Rough figures, taken from calculations and perturbed at random

At the approximate HSE06 level, a complex of In substituting for Ga and a Ga_i interstitial in wurtzite GaN (space group P63mc) (remark: the host may rearrange around In_Ga–Ga_i(-1)) shows an association energy for In_Ga(0) + Ga_i(+1) + 2 e⁻ → In_Ga–Ga_i(-1) of 0.05 eV.

According to approximate HSE06, the Al_Hf-S_O pair in baddeleyite-type HfO2 (remark: the host may rearrange around Al_Hf–S_O(+5); Al_Hf–S_O(+5) may not be converged; a level of Al_Hf–S_O may be missing) has a +5/+3 charge-state transition energy above the VBM of 0.81 eV.

According to approximate HSE06, Si on Ga's site next to Sn on Ga's site in β-Ga2O3 (remark: at or just beyond a band edge in HSE06) has a ε(+2/0) − E_V of 4.81 eV.